Predictions of a model fitted to DFT for real and hypothetical materials

Ba5La8Mn4O21 (space group I4/m) / ML-r²SCAN+U shifted to the HSE06 gap / birefringence (λ = 589 nm): 0.025
C4H2TlN5O6 (space group No. 14) / ML-r²SCAN+rVV10 shifted to the HSE06 gap / birefringence (λ = 589 nm): 0.40
ErSc2H3Se3O3 (space group P4/nmm) / ML-r²SCAN+rVV10 shifted to the HSE06 gap / birefringence (λ = 589 nm): 0.213
Rb2VCl4F2 (space group C2/m) / ML-r²SCAN+rVV10 shifted to the HSE06 gap / birefringence (λ = 589 nm): 0.145